Machine-learning estimates, not calculations

At the ML-predicted r2SCAN+rVV10 level, C2/m NbSb2(20-1) on P42/nmc HfO2(001) (remark: this method failed a lab check: work of separation) shows a work of separation of 0.83 J/m². According to ML-predicted r2SCAN+rVV10, TiAl₃(001) (I4/mmm) on Cu₂ZnSnS₄(100) (I4̄) (remark: this method failed a lab check: work of separation) has a work of separation of 2.26 J/m².